Machine-learning estimates, not calculations

When a complex of the Be_Sc substitutional defect and a single Ta atom replacing Sc at nearest-neighbour separation in bixbyite Sc2O3 is calculated with surrogate HSE06, the binding energy (positive if they attract) (between neutral defects) is 4.24 eV.

When Cl on N's site next to interstitial C in cubic BN is calculated with surrogate HSE06 (remark: shallow levels aren't counted), the transition level above valence band (+3/+2) is 0.15 eV.

When substitutional N on the S site adjacent to Ge on the W sublattice in 2H-WS2 (space group P63/mmc) is calculated with surrogate HSE06, the energy released by the reaction Ge_W(0) + N_S(0) → Ge_W–N_S(0) is 0.01 eV.

When Mg on Ga's site next to interstitial vanadium (V, which isn't a vacancy) in zinc-blende GaAs (space group F-43m) is calculated with ML-predicted HSE06, the binding energy of the complex (positive = bound) for E_F at the VBM is 0.83 eV.

We ran surrogate r2SCAN on substitutional Au on the Ir sublattice diffusing with a Ir vacancy in Ir (space group Fm-3m) (fcc) and found that its energy barrier for diffusion (excluding formation) is 2.48 eV.

We ran ML-predicted HSE06 on a complex of As in place of one O atom and a Mg_Ge substitution in quartz-type GeO2 and found that its binding energy of the +2 complex is 5.61 eV.

When In on the Sn sublattice adjacent to Sc at a site normally held by Sn in cassiterite (SnO2) is calculated with ML-estimated HSE06, the defect-pair binding energy for In_Sn(0) + Sc_Sn(+1) → In_Sn–Sc_Sn(+1) is 0.81 eV.

We ran ML-estimated HSE06 on N on O's site next to Sn on Ga's site in beta-Ga2O3 (space group C2/m) and found that its pair binding energy for a Fermi level at the conduction band's bottom is 0.77 eV.

We ran estimated HSE06 on mobile interstitial Si with charge 0 in zinc-blende ZnTe and found that its migration barrier is 0.55 eV.

We ran ML-r2SCAN on C-site Te with an adjacent C vacancy [-2] in diamond and found that its hopping barrier for long-range diffusion is 10.23 eV.

We ran ML-predicted HSE06 on a complex of the Li-on-Be substitution and a single O vacancy at nearest-neighbour separation in α-BeO (remark: shallow levels aren't counted) and found that its ε(+1/0) − E_V is 4.79 eV.

We ran ML-estimated HSE06 on interstitial Mo carrying total charge +6 in anatase TiO2 and found that its migration barrier is 2.42 eV.

When the Sn_Al-Be_i pair in alpha-Al2O3 (space group R-3c) is calculated with ML-estimated HSE06, the binding energy when E_F lies at the conduction band's bottom is 1.06 eV.

We ran ML-r2SCAN on Ge migration by the vacancy mechanism in ZrN (space group Fm-3m) (rock-salt, on N's site, paired with a vacancy of N) and found that its kinetic barrier to long-range diffusion is 3.71 eV.

When a H interstitial beside B on the Hf site in monoclinic HfO2 is calculated with ML-estimated HSE06, the charge-conserving binding energy for B_Hf(-1) + H_i(+1) → B_Hf–H_i(0) is 1.39 eV.

When the first-neighbour pair formed by K occupying one Zr site and the Co interstitial in HfZrO4 (space group Pc) (an ordered alloy) is calculated with ML-HSE06 (remark: shallow levels aren't counted), the ε(+3/+2) above the valence band maximum is 0.74 eV.